{"formula": "Na6MgTe4", "sg": "P-4m2", "case": "(102) surface", "xc": "ML-r²SCAN", "surface energy [J m⁻²]": 0.27}
{"formula": "InKS2", "sg": "R3m", "case": "(01-12) surface", "xc": "ML-r²SCAN", "surface energy [J m⁻²]": 0.33}